Surrogate-model predictions

{"compound": "Pm-3m FeRh(100) grown on I4/mmm Mn2Au(110)", "method": "ML-estimated r2SCAN+rVV10", "work of separation (WoS) [J m⁻²]": 3.16}